{"formula": "GaN/In0.0625Al0.5Ga0.4375N on AlN(0001)", "xc": "ML-HSE06+SOC", "remark": "this method failed a lab check", "hole barrier from the first layer into the second [eV]": 0.30}
{"formula": "a-Hf0.75Ti0.17Sr0.08Ox", "xc": "ML-DFT-r2SCAN", "remark": "a learned potential made the glass", "static dielectric constant": 19.6}
{"formula": "(20-21)-oriented In1 Ni1 Y1 surface", "sg": "P-62m", "xc": "ML-DFT-r2SCAN", "surface energy [J/m2]": 1.27}
{"formula": "(311)-oriented Co7 Np1 surface", "sg": "Fm-3m", "xc": "ML-DFT-PBEsol", "surface energy [J/m2]": 2.24}